Estimated by a model fitted to DFT

Calculations on ZrNi3(10-10) [P63/mmc]/magnesium germanium nitride (100) [Pna21] with ML-r2SCAN+rVV10 (remark: this method failed a lab check: work of separation) yield a W_sep of 3 J/m2.